Output of a DFT surrogate for possibly hypothetical materials (not simulated directly)

ML-r2SCAN run on CaCrNa3P16Re3Si8 in R3m, No. 160, temperature: 300 finished: directionally averaged lattice thermal conductivity κl at 300 K for a monoisotopic composition (Peierls–Boltzmann equation, r2SCAN) = 5.9 W/mK
ML-r2SCAN run on (101) Al2Co2Er surface in I4/mmm, No. 139 finished: specific surface energy = 1.97 J m-2
ML-r2SCAN run on Ag2In2Sr in P2_1/m, No. 11 finished: incompressibility = 53 GPa
ML-r2SCAN run on potassium fluoride in P6_3/mmc, No. 194 finished: high-frequency dielectric constant ε∞ (r2SCAN) = 1.92
ML-HSE06+SOC run on In0.1875Al0.75Ga0.0625As/AlP on GaP0.25Sb0.75(110) (remark: this method failed a lab check) finished: VBO (In0.1875Al0.75Ga0.0625As relative to AlP) = 0.35 eV
ML-r2SCAN+rVV10 with HSE06 band edges run on MoS4W in Amm2, No. 38, Pm-for-Mo substitution (remark: further charges may be stable; 4f levels left out) finished: (0/-) acceptor level above the valence band = 0.12 eV
ML-r2SCAN+rVV10 run on I4/mcm Nb5Ge3(211) on C2/c Nb2O5(111) (remark: this method failed a lab check) finished: W_sep = 2.16 J m-2
ML-HSE06+SOC run on GaSb/Hg0.1875Zn0.0625Cd0.3125Mg0.4375S0.75Se0.25 heterojunction, strained to Zn0.375Cd0.625Se (001) (remark: this method failed a lab check) finished: VBO (GaSb relative to Hg0.1875Zn0.0625Cd0.3125Mg0.4375S0.75Se0.25) = 2.06 eV
ML-r2SCAN with HSE06 band edges run on BiInTe3 in Fddd, No. 70, In self-interstitial (remark: further charges may be stable) finished: (+/0) donor level above the valence band = 0.51 eV
ML-r2SCAN run on GeAsP in C2, neutral Ge vacancy, Ge-rich finished: formation enthalpy = 1.50 eV
an ML model of a learned potential run on amorphous Si60Y31La9 oxide finished: mass density (ρ) = 3.60 g cm⁻³
ML-r2SCAN+rVV10 run on a-Ge47Si9Se41S3 (remark: a learned potential made the glass) finished: Young's modulus = 35.9 GPa
ML-r2SCAN run on O12PbY6 in R-3, No. 148 finished: hole eff. mass = 5.2 m0
ML-r2SCAN+D3 run on a-Ga40Ge31Se29 (remark: a learned potential made the glass) finished: formation energy = -0.31 eV per atom
ML-r2SCAN run on Be3V/a-HfO2 stack (remark: a learned potential made the glass; this method failed a lab check) finished: effective work function (EWF) = 3.64 eV
ML-r2SCAN run on rubidium auride oxide in Pnma, No. 62 finished: modulus of rigidity (G) = 7.2 GPa